Formula  Method  Remark  Mean bond length [Å]
amorphous Se39Sn25Ge21P15  ML-r2SCAN+rVV10  a learned potential made the glass  2.569
amorphous Al0.85B0.15O1.5  ML-r2SCAN+rVV10  a learned potential made the glass  1.765
amorphous Hf51Se30Zn19  ML-r2SCAN+rVV10  a learned potential made the glass  2.832
amorphous Si0.76N0.24 (density 2.250 g/cm³)  ML-r2SCAN+rVV10  a learned potential made the glass  2.148
amorphous SnO2-Ga2O3-SiO2 (14.9 mol% Ga2O3 and 11.5 mol% SiO2, balance SnO2)  ML-r2SCAN+rVV10  a learned potential made the glass  1.996
amorphous Te41S40As19  ML-r2SCAN+rVV10  a learned potential made the glass  2.482
amorphous C83Zn14H3 (density 2.680 g/cm³)  ML-r2SCAN+rVV10  a learned potential made the glass  1.611
amorphous SiO2/Ga2O3-doped SnO2 (15.8 mol% SiO2 and 5.3 mol% Ga2O3)  ML-r2SCAN+rVV10  a learned potential made the glass  2.003
amorphous ZrO2-La2O3-Nb2O5 (23.7 mol% La2O3 and 7.9 mol% Nb2O5, balance ZrO2)  ML-r2SCAN+rVV10  a learned potential made the glass  2.263
amorphous Te57Se26B17  ML-r2SCAN+rVV10  a learned potential made the glass  2.531
amorphous Fe82Hf11Co4Ni3  ML-r2SCAN  a learned potential made the glass  2.647
amorphous BaO-SrO-ZrO2 (34 mol% SrO and 10 mol% ZrO2, balance BaO)  ML-r2SCAN+rVV10  a learned potential made the glass  2.576